These notes report only estimates from a machine-learned model of what the named methods would give, not calculations or measurements. Some random noise has been added.

The work of separation (relaxed, with the impurity staying on whichever surface gives the lower energy) that ML-r2SCAN assigns to W(110)/rhombohedral trifluoride-type AlF3(01-12) with a sheet density of 5.6e14 S atoms per cm² between film and substrate (remark: not checked against measurements) is 0.04 J/m².
Evaluating the segregation energy (best interface site versus semiconductor bulk, negative values favour pile-up) for one Pd atom in an interstitial position at the buried interface of Ag-covered Ge(111) (remark: an idealized interface) with ML-r2SCAN gives -1.0 eV.
As for a vacant site bordered by three Mg and one Sb in substitutional positions in silicon, the full dissociation energy (cost of separating the cluster into a vacancy and individual dopants, all neutral) with ML-HSE06 comes out at 7.1 eV.
If ML-r2SCAN+rVV10 is used for the interface between CuAu(101) and rock salt-type LiF(001) containing a sheet density of 1.0e15 Mn atoms per cm² (remark: this method failed a lab check: a work of adhesion's change between two substrates), the resulting relaxed interfacial work of separation is 0.9 J/m².
